amorphous Ga0.7Mg0.3O1.16N0.13 deposited on 4H-SiC by ML-r2SCAN with hybrid band edges (remark: a learned potential made the glass; this method failed a lab check) → electron tunneling barrier -0.88 eV
La3Cu3Ga8 (space group Immm), neutral Cu vacancy, Cu-rich by ML-DFT-r2SCAN → defect formation enthalpy ΔHf 0.63 eV